MgBr<sub>2</sub> bilayer / ML-r²SCAN+rVV10 (remark: this method failed a lab check) / reversible work of separation per unit interface area 0.175 J/m^2
AgAlP<sub>2</sub>Se<sub>6</sub> bilayer / ML-r²SCAN+rVV10 (remark: this method failed a lab check) / reversible work of separation per unit interface area 0.257 J/m^2